Surrogate-model predictions

β-Ga2O3, nearest-neighbor pair of a Na_Ga substitution and a germanium atom occupying a gallium site | surrogate HSE06 | neutral complex dissociation energy 3.69 eV
zinc-blende BAs, Pd atom at an interstitial site [+1] | estimated HSE06 | hopping barrier for long-range diffusion 0.99 eV
4H-SiC, one Cr atom in an interstitial position with substitutional Cr on the C site as its nearest neighbour | ML-estimated HSE06 | Fermi-level-dependent binding energy at the valence band's top -0.77 eV
α-quartz SiO2, As_Si-Sb_Si complex | ML-predicted HSE06 | energy lowering upon pairing, As_Si(-1) + Sb_Si(-1) → As_Si–Sb_Si(-2) 0.2 eV
In2O3, interstitial Ni in the 0 charge state, bixbyite | estimated r2SCAN | hopping barrier for long-range diffusion 0.93 eV
theta-Al2O3 (space group C2/m), Cl_O substitutional defect and Se on the O sublattice on neighbouring sites | surrogate HSE06 | binding energy (positive if they attract) (Cl_O(+1) + Se_O(+2) → Cl_O–Se_O(+3)) -0.4 eV
Pt (space group Fm-3m), Ta substituting Pt and migrating via a Pt vacancy, fcc | ML-estimated r2SCAN | kinetic barrier to long-range diffusion 1.53 eV
wurtzite GaN (space group P63mc), interstitial O beside Mn on the Ga site | estimated HSE06 | fixed-charge binding energy (q = +2) 0.67 eV
CuAu-type InGaAs2, single Be atom replacing Ga immediately neighbouring the Sn_Ga substitutional defect, an ordered alloy | surrogate HSE06 | binding energy (positive if they attract) (Fermi level at mid-gap) 0.29 eV
wurtzite AlN (space group P63mc), complex of Cd replacing an Al atom and Li in place of one Al atom | estimated HSE06 (remark: shallow levels aren't counted) | (-1/-2) level measured from the valence band maximum 1.65 eV
polar orthorhombic HfO2, Nb-on-Hf substitution next to one H atom in an interstitial position | ML-predicted HSE06 (remark: shallow levels aren't counted) | transition level for -2/-3 relative to the VBM 5.58 eV
zinc-blende GaAs, nearest-neighbor pair of Te in place of one As atom and Si on the Ga site | estimated HSE06 | binding energy for E_F pinned at the conduction band's bottom -0.25 eV